* P6$_{3}$/mmc AgCoO$_{2}$ (10$\bar{1}$0)/P31c Si$_{3}$N$_{4}$ (10$\bar{1}$0) stack: ML-r2SCAN+rVV10 with HSE06 band edges valence offset (film less substrate) -0.3 eV
* Al$_{3}$MgEu$_{4}$H$_{19}$ in P1, No. 1: ML-G0W0 with spin-orbit coupling predicted band gap 1.9 eV
* In$_{6}$Al$_{6}$AsP$_{11}$ in P$\bar{4}$3m, No. 215: ML-r2SCAN meta-GGA mean linear thermal expansion at 300 K 4 ppm/K
* film of TiN (001) on B-terminated Mo$_{2}$B (001): ML-r2SCAN+rVV10 (remark: this method failed a lab check) work of separation 2.3 J/m²
* AlCdAgTe$_{3}$ in Cm, No. 8, vacancy on the cadmium sublattice (VCd): ML-r2SCAN+rVV10 with HSE06 band edges (remark: further charges may be stable) transition level above valence band (0/-1) 0.1 eV
* a-Al$_{0.68}$Fe$_{0.11}$B$_{0.21}$: ML-r2SCAN meta-GGA (remark: a learned potential made the glass) formation energy 0.1 eV/atom
* Ge2SiN4 in Fd-3m: ML-r2SCANh electronic permittivity 5.5
* Rb2BaAu4 in I-42d, neutral Au vacancy, Au-rich: ML-r2SCAN meta-GGA formation energy 0.5 eV
* LaAl0.25In0.75O3/BiAl0.5Y0.5O3 on PbZr0.25Ti0.75O3(001): an ML model of a dielectric-dependent hybrid with spin–orbit coupling (remark: this method failed a lab check) hole barrier from the first layer into the second -0.4 eV
* Y$_{2}$TlRbS$_{4}$ in P$\bar{6}$m2, No. 187: ML-r2SCAN+rVV10 and PBEsol+U electronic permittivity 5.8
* Cu$_{3}$O$_{4}$ in Fd$\bar{3}$m, No. 227: ML-r2SCAN meta-GGA formation energy -0.6 eV/atom
* AuRe on amorphous HfO$_{2}$: ML-r2SCAN meta-GGA (remark: a learned potential made the glass) unrelaxed work of separation 0.6 J/m²
* Cs2Na2Mn6V3S11 in P-1: ML-r2SCAN meta-GGA electronic permittivity by r2SCAN 5.8
* Al$_{8}$Cr$_{4}$Tb in I4/mmm, No. 139, (109) surface plane: ML-r2SCAN meta-GGA work function 4.2 eV
* TlKTe$_{2}$ in C2, No. 5: ML-HSE06 hybrid DFT electronic permittivity 7.4
* Fm$\bar{3}$m RbF (100)/F$\bar{4}$3m AlAs (110) stack: ML-r2SCAN+rVV10 with HSE06 band edges valence offset (film less substrate) -3.0 eV
* Cd$_{3}$Ni on amorphous SiO$_{2}$: ML-r2SCAN meta-GGA (remark: a learned potential made the glass) unrelaxed work of separation 0.1 J/m²
* SeSb$_{2}$ in P4$_{3}$2$_{1}$2, No. 96: ML-r2SCAN meta-GGA hole mass 0.6 m_e
* non-crystalline In$_{0.12}$Ge$_{0.48}$Se$_{0.4}$: ML-r2SCAN+rVV10 (remark: a learned potential made the glass) formation energy -0.1 eV/atom
* KBH$_{4}$ in P4$_{2}$/nmc, No. 137, silicon at the boron position (SiB): ML-r2SCAN with HSE06 band edges (remark: further charges may be stable) transition level above valence band (+1/0) 5.2 eV
* ScTi2Si2 in I4/mmm, Ti and Si on each other's sites, charge: 0: ML-r2SCAN meta-GGA energy to exchange two nearby atoms 3.2 eV
* W$_{4}$ULu$_{4}$SrO$_{22}$ in P3m1, No. 156: ML-r2SCANh electronic permittivity 3.9
* monolayer GaTe on MoSi2(110): ML-r2SCAN+rVV10 with HSE06 band edges (remark: this method failed a lab check) electron barrier 0.5 eV
* amorphous Hf$_{0.8}$Cd$_{0.2}$O$_{1.8}$ in contact with GaN: ML-r2SCAN with hybrid band edges (remark: a learned potential made the glass; this method failed a lab check) electron barrier 1.2 eV
* interface of AlAs$_{0.5625}$P$_{0.4375}$ with GaAs$_{0.3125}$P$_{0.6875}$, pseudomorphic on AlP(001): ML-HSE06 with spin–orbit coupling (remark: this method failed a lab check) electron barrier from the first layer into the second 0.6 eV
* Cu(001) on BeO(11−20) (wurtzite structure): ML-r2SCAN+rVV10 with HSE06 band edges electron barrier 5.0 eV
* SiSe$_{2}$ in P2$_{1}$/c, No. 14, platinum at the selenium position (PtSe): ML-DD-RSH-CAM (remark: further charges may be stable) transition level above valence band (0/-1) 2.7 eV
* W$_{3}$Y$_{2}$O$_{12}$ in Pbcn, No. 60, oxygen interstitial (O$_{i}$), under the most favorable growth conditions for the defect: ML-r2SCAN with HSE06 band edges (remark: further charges may be stable) formation energy with Fermi level in mid gap 2.2 eV
* crystalline Mg$_{3}$Hf on amorphous HfO$_{2}$: ML-r2SCAN meta-GGA (remark: a learned potential made the glass; this method failed a lab check) effective work function 3.4 eV
* Fe3Si on β-Ga2O3(-201): ML-r2SCAN with HSE06 band edges (remark: this method failed a lab check) electron barrier 0.1 eV
* Hf6TiN8 in Fm-3m, (211) surface: ML-r2SCAN meta-GGA adsorption energy of Cl by r2SCAN -2.9 eV
* Zr$_{15}$ScKO$_{32}$ in Pmm2, No. 25: ML-B3LYP electronic permittivity 3.9